## amorphous Ta40W31Bi25La4 oxide
ML-r2SCAN+rVV10 results
remark: a learned potential made the glass
energy of formation: -2.5 eV atom⁻¹

## melt-quenched amorphous Zr0.43Sr0.42Hf0.15O1.58
ML-r2SCAN+rVV10 results
remark: a learned potential made the glass
energy of formation: -3.5 eV atom⁻¹

## amorphous Ti38Zr31Mo31 oxide
ML-r2SCAN+rVV10 results
remark: a learned potential made the glass
energy of formation: -3.0 eV atom⁻¹

## melt-quenched amorphous S0.44As0.36Ge0.2
ML-r2SCAN+rVV10 results
remark: a learned potential made the glass
energy of formation: -0.1 eV atom⁻¹

## amorphous Zn68P23Si9 oxide
ML-r2SCAN+rVV10 results
remark: a learned potential made the glass
energy of formation: -2.1 eV atom⁻¹

## amorphous Ge39B35Si26 oxide
ML-r2SCAN+rVV10 results
remark: a learned potential made the glass
energy of formation: -2.3 eV atom⁻¹

## amorphous Sb46S35Te11Se8
ML-r2SCAN+rVV10 results
remark: a learned potential made the glass
energy of formation: -0.1 eV atom⁻¹

## melt-quenched amorphous S0.52Ge0.24As0.24
ML-r2SCAN+rVV10 results
remark: a learned potential made the glass
energy of formation: -0.2 eV atom⁻¹

## melt-quenched amorphous P0.59Zn0.32O0.06H0.03 (mass density 2.458 g cm⁻³)
ML-r2SCAN+rVV10 results
remark: a learned potential made the glass
energy of formation: -0.2 eV atom⁻¹

## melt-quenched amorphous Ga0.48Al0.36Sn0.16O1.58
ML-r2SCAN+rVV10 results
remark: a learned potential made the glass
energy of formation: -2.4 eV atom⁻¹

## amorphous Sb24Ge10Se55Hf11
ML-r2SCAN+rVV10 results
remark: a learned potential made the glass
energy of formation: -0.4 eV atom⁻¹

## amorphous Fe72B23N5
ML-r²SCAN results
remark: a learned potential made the glass
energy of formation: 0.0 eV atom⁻¹